{"formula": "InP/MgS heterojunction, (001) orientation, at the in-plane lattice constant of InP", "xc": "ML-HSE06 + spin-orbit coupling", "remark": "this method failed a lab check", "conduction band offset ΔE_c (positive if lower in InP) [eV]": 0.97}